Q: What does ML-r2SCAN+rVV10 give for melt-quenched amorphous Si₀.₇₄Hf₀.₂₆O₂ (remark: a learned potential made the glass)?
A: The formation energy E_f is -3.12 eV/atom.

Task: estimate the ML-r2SCAN+rVV10 result for melt-quenched amorphous Si₀.₈Zr₀.₁₇P₀.₀₃O₂.₀₁₅ (remark: a learned potential made the glass).
Answer: formation energy E_f -3.04 eV/atom

Task: estimate the ML-r2SCAN+rVV10 result for melt-quenched amorphous Al₀.₈₂W₀.₁₁Ti₀.₀₇O₁.₇ (remark: a learned potential made the glass).
Answer: formation energy E_f -3.06 eV/atom

Q: What does ML-r2SCAN+rVV10 give for melt-quenched amorphous Ga₆Sb₅₅Te₃₉ (remark: a learned potential made the glass)?
A: The formation energy E_f is 0.02 eV/atom.

Task: estimate the ML-DFT (r2SCAN) result for a-Al₃₁Zn₁₁Zr₅₈ (remark: a learned potential made the glass).
Answer: formation energy E_f -0.24 eV/atom

Q: What does ML-r2SCAN+rVV10 give for amorphous Ga55Nb17Te28 (remark: a learned potential made the glass)?
A: The formation energy E_f is -0.09 eV/atom.

Task: estimate the ML-DFT (r2SCAN) result for a-Cu₀.₇₅Ti₀.₂₅ (remark: a learned potential made the glass).
Answer: formation energy E_f 0.00 eV/atom

Task: estimate the ML-r2SCAN+rVV10 result for melt-quenched amorphous Nb₀.₄₉Ti₀.₄₅Ta₀.₀₆O₂.₂₇₅ (remark: a learned potential made the glass).
Answer: formation energy E_f -3.05 eV/atom

Task: estimate the ML-DFT (r2SCAN) result for a-B₂₃Hf₇₂Y₅ (remark: a learned potential made the glass).
Answer: formation energy E_f -0.11 eV/atom

Q: What does ML-r2SCAN+rVV10 give for melt-quenched amorphous Zn₀.₅₄Sn₀.₃₃Ga₀.₁₃O₁.₃₉₅ (remark: a learned potential made the glass)?
A: The formation energy E_f is -1.70 eV/atom.

Q: What does ML-r2SCAN+rVV10 give for non-crystalline (B₂O₃)₀.₂₉₉(TiO₂)₀.₄₅₅(SiO₂)₀.₂₄₇ (remark: a learned potential made the glass)?
A: The formation energy E_f is -2.86 eV/atom.

Task: estimate the ML-r2SCAN+rVV10 result for amorphous Si46Ba32Zr22 oxide (remark: a learned potential made the glass).
Answer: formation energy E_f -3.28 eV/atom